triclinic N23H29O4P [No. 1] by ML-r2SCAN+rVV10 => atomization energy per atom 3.63 eV/atom
tetragonal IrZn2Sb [No. 92] by ML-r2SCAN+rVV10 => atomization energy per atom 3.58 eV/atom